Predictions of a model fitted to DFT.

ML-r2SCAN+rVV10 with HSE06 band edges run on P-1 CaGe2O5(100) on P63/mmc MoSe2(0001) finished: valence offset (film less substrate) = -3.05 eV
ML-r2SCAN+rVV10 with HSE06 band edges run on P2/c InTaO4(010) on Fd-3m Y2Ti2O7(100) finished: valence offset (film less substrate) = -0.10 eV
ML-r2SCAN+rVV10 with HSE06 band edges run on Ibam SiSe2(100) on Fm-3m HfO2(110) finished: valence offset (film less substrate) = -0.01 eV
ML-r2SCAN+rVV10 with HSE06 band edges run on I-42d AgInTe2(001) on P63/mmc MoTe2(0001) finished: valence offset (film less substrate) = -0.29 eV
ML-r2SCAN+rVV10 with HSE06 band edges run on F4̄3m CuCl(110) deposited on F4̄3m MgTe(110) finished: valence offset (film less substrate) = 0.14 eV
ML-r2SCAN+rVV10 with HSE06 band edges run on F4̄3m ScPdSb(110) deposited on Fm3̄m BaS(100) finished: valence offset (film less substrate) = 2.74 eV
ML-r2SCAN+rVV10 with HSE06 band edges run on F-43m AlSb(110) on Pnma LaFeO3(100) finished: valence offset (film less substrate) = 2.63 eV
ML-r2SCAN+rVV10 with HSE06 band edges run on Fm3̄m HfO₂(111) deposited on P3̄1m Li₂ZrF₆(101̄0) finished: valence offset (film less substrate) = 3.25 eV
ML-r2SCAN+rVV10 with HSE06 band edges run on Fm3̄m ZrO₂(110) deposited on Pcca BiGaO₃(010) finished: valence offset (film less substrate) = -0.55 eV
ML-r2SCAN+rVV10 with HSE06 band edges run on Fm3̄m RbBr(110) deposited on P4/nmm LiOH(001) finished: valence offset (film less substrate) = 0.35 eV
ML-r2SCAN+rVV10 with HSE06 band edges run on I4̄2d CuGaTe₂(110) deposited on R3m BaTiO₃(112̄0) finished: valence offset (film less substrate) = 3.23 eV
ML-r2SCAN+rVV10 with HSE06 band edges run on P6₃/mmc SrCuAs(101̄0) deposited on P3̄1m BaSb₂O₆(101̄2) finished: valence offset (film less substrate) = 4.59 eV
ML-r2SCAN+rVV10 with HSE06 band edges run on Cm AlGa₃N₄(010) [wurtzite (11-20)] deposited on Fd3̄m ZnGa₂O₄(110) finished: valence offset (film less substrate) = 1.42 eV
ML-r2SCAN+rVV10 with HSE06 band edges run on Fm3̄m CeO₂(110) deposited on Pm3̄m PbTiO₃(110), fit 2 finished: valence offset (film less substrate) = -1.06 eV
ML-r2SCAN+rVV10 with HSE06 band edges run on Cmcm BaZnOS(010) on Fm-3m K2Te(110) finished: valence offset (film less substrate) = -0.71 eV
ML-r2SCAN+rVV10 with HSE06 band edges run on Pnnm FeAs₂(010) deposited on F4̄3m CdTe(110) finished: valence offset (film less substrate) = -0.01 eV